ML-DFT (r2SCAN) predicts that Pt6ZrCd (P4/mmm, no. 123) has an elastic constant (C13) of 185 GPa. ML-DFT (r2SCAN) predicts that GaCuSeO (I212121, no. 24) has an isochoric specific heat at 298 K of 0.392 J/(g K). ML-r2SCAN+rVV10 with HSE06 band edges predicts that BiOF(001) on a cubic C(100) substrate has a conduction offset (film less substrate) of -2.81 eV. ML-DFT (r2SCAN) gives Rb4Ca3Y3B17O35 (Cm) a Debye temperature of the mean phonon frequency of 1086 K. ML-r2SCAN with HSE06 band edges predicts that the Al_Mg defect in MgSrGe (Pnma, no. 62) (in the growth limit that most favours this defect) (remark: further charges may be stable) has a formation energy with Fermi level at valence band top (charge 0) of 0.51 eV. ML-DFT (r2SCAN) predicts that InCu2Ti2 (P4/mbm, no. 127) has an interband ε2 (0.75 eV) of 38.9. ML-r2SCAN+rVV10 gives Mo6BaSb4 (Pm, no. 6) a permittivity at 633 nm (ε1) of 10.9. ML-DFT (r2SCAN) gives YSn2CuSr (Pbam, no. 55) a reflectance (dip in reflectance) of 44.1 %.